Crystal, Space group, Theory, Result
Fe₅In₂, "Cmcm, No. 63", ML-r2SCAN meta-GGA, D(EF) 0.52 per eV per atom
AgGeBO₄, "I-4, No. 82", ML-r2SCAN meta-GGA, magnitude of the hydrostatic piezoelectric coefficient dh 0.0 pC/N